Surrogate-model predictions for possibly hypothetical materials (not first-principles results):

AlBr2 (#52); ML-r²SCAN+rVV10; zero-point vibrational energy (ZPVE) 29 meV atom⁻¹
Au3NaSe2 (#164); ML-r²SCAN+rVV10; zero-point vibrational energy (ZPVE) 20 meV atom⁻¹